Estimated by a model fitted to DFT

Crystal  Symmetry  System  Method  Remark  Result
InGaZnO4  P2/m  B on In's site next to N on O's site, an ordered alloy  ML-estimated HSE  shallow levels aren't counted  (4+/3+) transition level below the conduction band 1.76 eV
ZrHfO<sub>4</sub>  #7  substitutional W impurity at the Zr site next to a substitutional Ti impurity at the Hf site (W<sub>Zr</sub>–Ti<sub>Hf</sub>), an ordered alloy  ML-HSE  -  E<sub>b</sub> (Ti<sub>Hf</sub><sup>-</sup> + W<sub>Zr</sub><sup>-</sup> -> (Ti<sub>Hf</sub>-W<sub>Zr</sub>)<sup>2-</sup>, positive if bound) 0.05 eV
fluorite-type CoSi<sub>2</sub>  -  vacancy-assisted diffusion of substitutional Au on Si sites  estimated r²SCAN  -  migration barrier 1.75 eV
CuAu-I ordered InGaAs2  P-4m2  Br on As's site next to Cl on As's site, an ordered alloy  ML-predicted HSE  -  E<sub>b</sub> (Fermi level at the conduction band minimum, positive if bound) 0.31 eV
bromellite (BeO)  -  missing Be atom next to a substitutional Y impurity at the Be site (v<sub>Be</sub>–Y<sub>Be</sub>)  surrogate HSE  -  E<sub>b</sub> (Y<sub>Be</sub><sup>+</sup> + v<sub>Be</sub><sup>+</sup> -> (Y<sub>Be</sub>-v<sub>Be</sub>)<sup>2+</sup>, positive if bound) 0.81 eV
zinc-blende InP  -  interstitial Ru (Ru<sub>i</sub>) diffusion, +2 charge state  ML-estimated r²SCAN  -  migration barrier 1.29 eV
tetragonal SnO  -  C at an interstitial site next to a substitutional C impurity at the Sn site (C<sub>i</sub>–C<sub>Sn</sub>)  ML-predicted HSE  -  E<sub>b</sub> (neutral pair from neutral constituents, positive if bound) 2.05 eV
rutile GeO<sub>2</sub>  -  interstitial H (H<sub>i</sub>) diffusion, -1 charge state  ML-estimated r²SCAN  -  migration barrier 0.68 eV
monoclinic ZrO2  P21/c  interstitial Co next to interstitial H  ML-HSE  -  E<sub>b</sub> (Co<sub>i</sub><sup>2+</sup> + H<sub>i</sub><sup>+</sup> -> (Co<sub>i</sub>-H<sub>i</sub>)<sup>3+</sup>, positive if bound) -0.25 eV
zinc-blende GaAs  #216  H at an interstitial site next to a substitutional Cd impurity at the Ga site (H<sub>i</sub>–Cd<sub>Ga</sub>)  estimated HSE  -  E<sub>b</sub> (Cd<sub>Ga</sub><sup>-</sup> + H<sub>i</sub><sup>+</sup> -> (Cd<sub>Ga</sub>-H<sub>i</sub>)<sup>0</sup>, positive if bound) 0.71 eV
corundum Al<sub>2</sub>O<sub>3</sub>  -  interstitial Sn (Sn<sub>i</sub>) diffusion, +2 charge state  surrogate r²SCAN  -  migration barrier 2.51 eV
h-boron nitride  -  Ni interstitial paired with Zn on the B site  estimated HSE  shallow levels aren't counted  (+/0) donor level above the valence band 1.79 eV